Estimates for ideal, clean interfaces

Within estimated r2SCAN+rVV10, ThIr5 (10-10) on SrPd5 (10-10) is found to have a work of separation of 4.54 J/m².

Within estimated r2SCAN+rVV10, Fm-3m Ac(111) on Pm-3m NbRh3(100) is found to have a work of separation of 3.63 J/m².

Within estimated r2SCAN+rVV10, Re (10-11) on Cu2HgGeS4 (103) (remark: this method failed a lab check: work of separation) is found to have a work of separation of 3.01 J/m².

Zr3O (10-11) on MgS (100) was studied in estimated r2SCAN+rVV10 (remark: this method failed a lab check: work of separation), where its work of separation equals 1.22 J/m².

Cu (111) on Rb2Se3 (110) was studied in estimated r2SCAN+rVV10 (remark: this method failed a lab check: work of separation), where its work of separation equals 0.97 J/m².

R-3m MgAl2Se4(0001) on R-3m NaHoS2(0001) was studied in estimated r2SCAN+rVV10, where its work of separation equals 0.21 J/m².

V(110) on TiSi2(010) (C49 structure) was studied in estimated r2SCAN+rVV10 (remark: this method has passed no lab check, and failed one on pairs that react), where its work of separation equals 5 J/m².

Within estimated r2SCAN+rVV10, C2/m CuAl(001) on Fm-3m Co2FeAl(111) is found to have a work of separation of 3.93 J/m².

Within estimated r2SCAN+rVV10, Ta (110) on Sr2Ge (010) (remark: this method failed a lab check: work of separation) is found to have a work of separation of 2.16 J/m².

TiO2 (101) [I41/amd] on YCrO3 (110) was studied in estimated r2SCAN+rVV10, where its work of separation equals 1.38 J/m².

Within estimated r2SCAN+rVV10, P4/mmm PdHg(111) on P63/mmc Co(0001) is found to have a work of separation of 2.82 J/m².

a Pt3Sn (111)/ZrC (110) (rock salt type) stack was studied in estimated r2SCAN+rVV10 (remark: this method has passed no lab check, and failed one on pairs that react), where its work of separation equals 3.88 J/m².

Within estimated r2SCAN+rVV10, Be (0001) on CoGe2 (111) is found to have a work of separation of 2.38 J/m².

Within estimated r2SCAN+rVV10, Ti5Se4 (100) on ZrAl3 (101) is found to have a work of separation of 1.38 J/m².

MoGe2 (001) on ThSiO4 (100) was studied in estimated r2SCAN+rVV10 (remark: this method failed a lab check: work of separation), where its work of separation equals 1.45 J/m².

Within estimated r2SCAN+rVV10, MgCu2 (111) on TlSbTe2 (0001) (remark: this method failed a lab check: work of separation) is found to have a work of separation of 0.95 J/m².

Within estimated r2SCAN+rVV10, I-42m Cu2CdSnS4(001) on Fd-3m C(100) is found to have a work of separation of 2.03 J/m².

Within estimated r2SCAN+rVV10, Ccce AuSn4(001) on P63/mmc CuScO2(10-10) (remark: this method failed a lab check: work of separation) is found to have a work of separation of 0.59 J/m².

SrPd5 (0001) on Ni (111) was studied in estimated r2SCAN+rVV10, where its work of separation equals 3.44 J/m².

Within estimated r2SCAN+rVV10, YB4 (001) on Fe (110) is found to have a work of separation of 3.5 J/m².

FeCo (110) on ZnSnAs2 (110) was studied in estimated r2SCAN+rVV10 (remark: this method failed a lab check: work of separation), where its work of separation equals 2.5 J/m².

a Rh (111)/CoSi2 (110) (fluorite type) stack was studied in estimated r2SCAN+rVV10 (remark: this method has passed no lab check, and failed one on pairs that react), where its work of separation equals 4.64 J/m².

Within estimated r2SCAN+rVV10, a Rh (111)/MoO2 (−101) (tugarinovite type) stack (remark: this method has passed no lab check, and failed one on pairs that react) is found to have a work of separation of 1.87 J/m².

CaGeN2 (001) on SrMnO3 (100) was studied in estimated r2SCAN+rVV10, where its work of separation equals 3.22 J/m².